Calculated results with some random noise added

## β-Ga2O3 (C2/m), 1NN complex of substitutional Ca on the Ga site with N at a site normally held by O
approximate HSE06 results
pair binding energy for a Fermi level at the host's own trapped hole's level: 0.87 eV

## diamond cubic Si, Li_i interstitial beside a B_Si substitution
approximate HSE06 results
binding energy associated with B_Si(-1) + Li_i(+1) → B_Si–Li_i(0): 0.73 eV

## ferroelectric orthorhombic HfO2, complex of substitutional fluorine on the oxygen sublattice and nitrogen in place of one oxygen atom
approximate HSE06 results
binding energy in the neutral charge state: 4.06 eV

## zinc-blende SiGe (F-43m), substitutional P on the Si sublattice paired with a H atom at an interstitial site, an ordered alloy
approximate HSE06 results
remark: P_Si–H_i(+2) can rearrange into a lower defect; P_Si(+1) can rearrange into a lower defect
binding energy associated with P_Si(+1) + H_i(+1) → P_Si–H_i(+2): -0.68 eV

## alpha-quartz SiO2 (P3221), first-neighbour pair formed by a single O vacancy and P substituting for Si
approximate HSE06 results
binding energy associated with P_Si(-1) + v_O(0) → P_Si–v_O(-1): 1.3 eV

## α-Al2O3, Y_Al-V_Al complex
approximate HSE06 results
remark: Y_Al–v_Al can rearrange into a lower defect; v_Al can rearrange into a lower defect
energy lowering upon pairing, Y_Al(0) + v_Al(-1) → Y_Al–v_Al(-1): 1.05 eV

## germanium, nearest-neighbour pair of one As atom in place of a host Ge atom and As occupying one Ge site
approximate HSE06 results
binding energy (positive if they attract) (between neutral defects): 0.41 eV

## cubic diamond (C), one Si atom in place of a host C atom as a nearest neighbour of P occupying one C site
approximate HSE06 results
charge-neutral pair binding energy: -1.92 eV

## zinc-blende GaP (F-43m), H interstitial as a nearest neighbour of a single Ga vacancy
approximate HSE06 results
remark: v_Ga can rearrange into a lower defect
binding energy (Fermi level at mid-gap): 3.2 eV

## rhombohedral LaAlO3 (R-3c), single O vacancy immediately neighbouring an empty La lattice site
approximate HSE06 results
energy released by the reaction v_La(0) + v_O(+2) → v_La–v_O(+2): 0.14 eV

## wurtzite GaN, Ga at an interstitial site immediately neighbouring a single C atom replacing N
approximate HSE06 results
binding energy (positive if they attract) (between neutral defects): 3.68 eV

## hafnon, HfSiO4, boron replacing a silicon atom paired with nitrogen on the oxygen site
approximate HSE06 results
binding energy (positive if they attract) (between neutral defects): 1.63 eV

## β-Si3N4 (P63/m), first-neighbour pair formed by C on the Si sublattice and a single C atom replacing N
approximate HSE06 results
charge-neutral pair binding energy: 1.62 eV

## zinc-blende GaAs (F-43m), Si at a site normally held by As immediately neighbouring an empty Ga lattice site
approximate HSE06 results
remark: Si_As–v_Ga can rearrange into a lower defect; v_Ga can rearrange into a lower defect
binding energy for Si_As(-1) + v_Ga(-2) → Si_As–v_Ga(-3): -0.29 eV

## bixbyite In2O3 (Ia-3), Mo on In's site next to Zn on In's site
approximate HSE06 results
equilibrium binding energy at mid-gap: 1.35 eV

## wurtzite AlN (P63mc), Be at a site normally held by Al with the Al vacancy as its nearest neighbour
approximate HSE06 results
remark: Be_Al–v_Al can rearrange into a lower defect; v_Al can rearrange into a lower defect
binding energy (positive if they attract) (Be_Al(0) + v_Al(0) → Be_Al–v_Al(0)): 0.45 eV

## 4H-SiC, substitutional O on the C sublattice next to a H_i interstitial
approximate HSE06 results
energy lowering upon pairing, O_C(+2) + H_i(-1) → O_C–H_i(+1): 1.57 eV

## monoclinic ZrO2, Nb at a site normally held by Zr and Cl substituting for O on neighbouring sites
approximate HSE06 results
remark: the host may rearrange around Cl_O(+3)
defect-pair binding energy for Cl_O(+3) + Nb_Zr(+1) → Cl_O–Nb_Zr(+4): -0.5 eV

## zinc-blende AlAs (F-43m), Be_Al-Be_Al complex
approximate HSE06 results
binding energy (positive if they attract) (between neutral defects): 0.33 eV

## cubic BAs (F-43m), empty As lattice site and the C-on-As substitution on neighbouring sites
approximate HSE06 results
remark: C_As–v_As(0) can rearrange into a lower defect; v_As(0) can rearrange into a lower defect
equilibrium binding energy at mid-gap: 0.67 eV

## HfZrO4 (Pc), one Y atom in place of a host Hf atom next to the Ga_Hf substitutional defect, an ordered alloy
approximate HSE06 results
remark: the host may rearrange around Ga_Hf–Y_Hf(+1); the host may rearrange around Ga_Hf(+1)
binding energy (positive if they attract) (Ga_Hf(+1) + Y_Hf(0) → Ga_Hf–Y_Hf(+1)): 0.9 eV

## zinc-blende InP (F-43m), Be on In's site next to O on P's site
approximate HSE06 results
binding energy, neutral complex from neutral partners: 1.93 eV

## wurtzite ZnO, extra Zn atom between lattice sites in the first coordination shell of S on the O sublattice
approximate HSE06 results
remark: the host may rearrange around S_O(+2)
Fermi-level-dependent binding energy at the valence band's top: -0.18 eV